Estimates, from a fitted model

Columns: ML-estimated mean atomic volume [Å³]; ML-estimated thermal conductivity [W/(m K)]; ML-estimated Debye characteristic temperature [K]; ML-estimated bulk modulus K [GPa]; ML-estimated melting point [K]
NdPtSc 23.2 5.1 200 86 1613
AgTl2PS4 24.4 0.445 160 26.6 876
Ba2CaGe2 33.1 0.88 200 33.0 1352
CdS6C6Au3N6Cl2 20.4 1.46 150 13.2 559
AlBiTe0.3S0.7O6 12.70 1.64 380 83 1215
CrSr5S6 25.4 1.62 300 57 1896
Bi3Se2S 28.3 0.58 160 44.5 904
Ta3Cl7 22.5 2.86 190 29.7 977
OsTi2O6 10.59 5.5 570 233 1845
YAlIn4 23.8 28.1 210 59 963
NiH6C2 7.91 10.9 400 20.4 428
CaV2H2O6 11.13 2.56 440 55 1225
K7H12Ni4Si16N16O6 13.25 3.80 490 52 1159
Sr0.94La0.06TiO3 [Pm-3m] 12.00 7.5 520 170 2283
TlCl3 (thallic chloride) 28.7 0.77 120 12.9 437
Na3GePSe7 26.0 0.76 180 22.1 774